Neural-network predictions for materials that may not exist (not simulated directly):

[ML-DFT (r2SCAN)] Cs4NiPdSbP3 (space group Imm2): electronic contribution to the dielectric constant from r2SCAN = 7.15
[ML-DFT (r2SCAN)] Tm2Mo2BrClO8 (space group P-1): ε_inf = 3.66
[ML-hybrid DFT (HSE06)] Bi5GaGeSi5O21 (space group P1): ε_inf = 3.64
[ML-DFT (r2SCAN)] ordered Cd0.25Zn0.75Se (space group P-43m): electronic contribution to the dielectric constant from r2SCAN = 6.43